ML-DFT-r2SCAN predicts that LaMg2Sn2 (I4/mmm) has a product of bulk resistivity and mean free path (ρ0λ) along the optimal axis of 11.5 ×10⁻¹⁶ Ω m².

ML-DFT-r2SCAN predicts that hexagonal Mo2VSi6 (P6/mmm) has a product of bulk resistivity and mean free path (ρ0λ) along the optimal axis of 19.3 ×10⁻¹⁶ Ω m².

ML-DFT-r2SCAN predicts that monoclinic Ti3VTe6PdSe (Pc) has a product of bulk resistivity and mean free path (ρ0λ) along the optimal axis of 37.6 ×10⁻¹⁶ Ω m².

ML-DFT-r2SCAN gives tetragonal CaYIn5Ga2 (P4/mmm) a product of bulk resistivity and mean free path (ρ0λ) along the optimal axis of 13.4 ×10⁻¹⁶ Ω m².